Rough figures, taken from calculations and perturbed at random.

We consider Hf migration by the interstitial mechanism in YOF (R-3m, rhombohedral, charge +4) (remark: r2SCAN's barrier changed by +0.34 eV from the smaller supercell to the larger, so it may not be converged in the cell's size; In r2SCAN the search met a form with two or more host atoms on other elements' sites, 3.1 eV under the path's top; The lowest form's or the saddle's largest moves, in the smaller cell and then in HSE06, add up to over 0.8 Å, so HSE06's value is less sure), for which the approximate r²SCAN upper bound for the barrier height of long-range 3-D migration is about 4.6 eV.
This section concerns Ru interstitial migration in AlN (singly positive, unpaired electrons: 1) (remark: r2SCAN's barrier changed by +0.38 eV from the smaller supercell to the larger, so it may not be converged in the cell's size; The lowest form's or the saddle's largest moves, in the smaller cell and then in HSE06, add up to over 0.8 Å, so HSE06's value is less sure), whose upper bound for the barrier height of long-range 3-D migration in approximate r²SCAN is 2.52 eV.
In the case of V_{O}-mediated S_{O} diffusion in Ga2O3 (C2/m, No. 12, β-phase, net charge 0), the upper bound for the barrier height of long-range 3-D migration from approximate r²SCAN is about 3.82 eV.
Method: approximate r²SCAN; property: upper limit of the migration energy within the (2 0 -1) plane; structure: Mn migration by the interstitial mechanism in Ga2O3 (C2/m, β-phase, charge +2, unpaired electrons: 5); value: 1.52 eV.
Turning to K interstitial migration in ZrSiO4 (I4_1/amd, No. 141, zircon-type, singly positive), the approximate r²SCAN upper bound for the barrier height of long-range 3-D migration amounts to about 2.01 eV.
Using approximate r²SCAN, we find that the upper bound for the barrier height of long-range 3-D migration for Pd interstitial migration in ZrO2 (P2_1/c, No. 14, monoclinic, net charge 0) is about 2.66 eV.
This section concerns V_{Ta}-mediated Mn_{Ta} diffusion in TaN (P-6m2, No. 187, WC-type), whose upper bound for the barrier height of long-range 3-D migration in approximate r²SCAN is about 4.7 eV.
When Ca migration by the interstitial mechanism in ZnO (P63mc, wurtzite, charge +2) (remark: In r2SCAN a form with the displaced host atom further from the guest, or the host further rearranged, lies up to 0.3 eV below the lowest compact form) is treated with approximate r²SCAN, the upper bound for the barrier height of long-range 3-D migration is 0.7 eV.
The table lists the approximate r²SCAN upper limit of the migration energy within the (1 0 0) plane for V_{Hf}-mediated Al_{Hf} diffusion in HfO2 (P2_1/c, No. 14, monoclinic, net charge -5) (remark: The guest and the vacancy have formal charges of one sign, so they may repel, and be kept together only by the definition) as about 2.75 eV.
For V_{Ni}-mediated Cu_{Ni} diffusion in NiSi (Pnma, No. 62, orthorhombic), the upper bound for the barrier height of long-range 3-D migration expected from approximate r²SCAN is 2.11 eV.
System: Ta interstitial migration in ordered Hf0.5Zr0.5O2 (Pc, No. 7, ordered ferroelectric, net charge +5) (remark: The r2SCAN search in the smaller supercell gave a path whose top lies 0.3 eV above this path's highest saddle in that same cell; r2SCAN's barrier changed by -0.65 eV from the smaller supercell to the larger, so it may not be converged in the cell's size); functional: approximate r²SCAN; upper bound for the barrier height of long-range 3-D migration: 3.2 eV.
